formula, space group, functional, r²SCAN bandgap excluding SOC [eV]
triclinic In₂Na₄KCsBr₈, "P-1, #2", ML-r2SCAN, 3.2